Approximate values from a learned model for known or invented materials:

the Zn2SiAs (11-22) surface (P-6m2) was studied in ML-DFT (PBEsol), where its surface energy equals 0.53 J m-2.
Within ML-DFT (r2SCAN), Ir and Sm on each other's sites in Sm3IrO7 (Pm) (charge: 0) is found to have a ΔE for site exchange of a nearby atom pair of 2.75 eV.